La₆Hf₃MnWO₁₉ [P3̄1c]; ML-r²SCAN+U; hole mass: 12.5 m_e
RbRhI₆ [P4/mbm]; ML-r²SCAN+rVV10; hole mass: 1.34 m_e
LuRhO₃ [Pca2₁]; ML-r2SCAN meta-GGA; hole mass: 3.3 m_e
La₂Sn₂O₅ [R3̄]; ML-r²SCAN+rVV10; hole mass: 1.23 m_e
Ti₄H₁₈Cl₂CuN₁₀O₂ [P1̄]; ML-r²SCAN+rVV10; hole mass: 15.7 m_e
Cs₂Rb₂OCl₂ [I4/mmm]; ML-r²SCAN+rVV10; hole mass: 1.55 m_e
KTlPb2Cl6 [R3]; ML-r²SCAN+rVV10; hole mass: 1.02 m_e
SiPt₃S₃O₁₁ [Pnma]; ML-r²SCAN+rVV10; hole mass: 2.35 m_e
HfWO₄ [Pnna], carriers: holes; ML-HSE06 with spin-orbit coupling where it matters, averaged at 300 K, over all directions; mean hole mass in HSE06: 3.3 mₑ
Ra₄Sr₂La₂Co₄O₁₅ [Cc]; ML-r²SCAN+U; hole mass: 18.4 m_e
Ca₁₀Ce₃In₅S₂₂ [C2/c]; ML-r2SCAN meta-GGA; hole mass: 48 m_e
C₅H₃BrOSe [P2₁/c]; ML-r²SCAN+rVV10; hole mass: 3.6 m_e
LaGaCl4 [Pnma]; ML-r²SCAN+rVV10; hole mass: 2.13 m_e
InAl₃₁N₃₂ [P4̄3m]; ML-r2SCAN meta-GGA; hole mass: 2.39 m_e
NbCoS4 [Cm]; ML-r²SCAN+rVV10; hole mass: 1.47 m_e
Ca₃(NbO₄)₂ [P2₁/c]; ML-r2SCAN meta-GGA; hole mass: 9.0 m_e
Mg₃(BO₃)(PO₄) [Cm]; ML-r²SCAN+U; hole mass: 7.9 m_e
KAg2SbS4 [I-42m]; ML-r²SCAN+rVV10; hole mass: 0.59 m_e
Tl₂SiTe₃ [P1̄]; ML-r²SCAN+rVV10; hole mass: 0.64 m_e
C₄H₅O₂N₃ [P2₁]; ML-r²SCAN+rVV10; hole mass: 6.0 m_e
Cu₂TcBr₆ [R3̄]; ML-r²SCAN+rVV10; hole mass: 3.8 m_e
Ti₂Al₆AgAu₃S₁₆ [C2]; ML-r2SCAN meta-GGA; hole mass: 2.62 m_e
RbAu(IO₃)₄ [R3m]; ML-r2SCAN meta-GGA; hole mass: 8.6 m_e
Na₃TlF₆ [C2/c]; ML-r2SCAN meta-GGA; hole mass: 13.1 m_e